We used a machine-learned model to estimate what the named method would give for every value below; these are not calculations or measurements. Some random noise has been added.

The ML-predicted r²SCAN+rVV10 number for the relaxed separation work (lower of the values for leaving the impurity on the film or on the substrate) of the NiAl(110)/CoSi(001) (FeSi structure) boundary decorated with a sheet density of 3.5e14 B atoms per cm² (remark: this method has passed no lab check, and failed one on pairs that react) is about 3.5 J m-2.
Estimated relaxed work of adhesion for K(110) in contact with TiC(110) (rock salt structure) across an interface containing H impurities at 4.2e14 cm⁻² (remark: not checked against measurements) (ML-predicted r2SCAN): 0.5 J m-2.
ML-predicted r²SCAN+rVV10 | CuZn(110) deposited over S at a coverage of 1/4 ML on Sr$_{2}$TiO$_{4}$(001) (K2NiF4 structure) (remark: this method failed a lab check: a work of adhesion's change between two substrates) | relaxed adhesion energy (work per area to split the interface, minimized over which surface keeps the impurity) | about 0.55 J m-2
The ML-predicted r²SCAN+rVV10 result for the relaxed separation work (lower of the values for leaving the impurity on the film or on the substrate) of Cu(001) bonded to TiO2-terminated BaTiO$_{3}$(001) (cubic perovskite structure) with H at an areal density of 10.1 nm^-2 in between (remark: this method failed a lab check: a work of adhesion's change between two substrates) is 1.02 J m-2.
Result for YF$_{3}$(001) (β-YF3 structure) coated with W(110), with a sheet density of 9.2e14 C atoms per cm² at the boundary (remark: not checked against measurements), ML-predicted r2SCAN level, film-substrate work of separation (including relaxation, with the impurity remaining on the surface where it is more stable): about 0.5 J m-2.
